Machine-learning estimates, not calculations

## Ta4AlC3(0001)/TaRu(101)
ML-predicted r2SCAN+rVV10 results
work per unit area to separate the interface into two free surfaces: 4.84 J/m^2

## P-3m1 Pr2O2S(0001) on P4/nmm LaOCl(001)
ML-predicted r2SCAN+rVV10 results
work per unit area to separate the interface into two free surfaces: 0.41 J/m^2

## ErMg(110)/Th3Sb4(110)
ML-predicted r2SCAN+rVV10 results
remark: this method failed a lab check: work of separation
work per unit area to separate the interface into two free surfaces: 1.74 J/m^2

## Pm-3m TbHg(110) on P63/mmc Ru(10-11)
ML-predicted r2SCAN+rVV10 results
work per unit area to separate the interface into two free surfaces: 3.68 J/m^2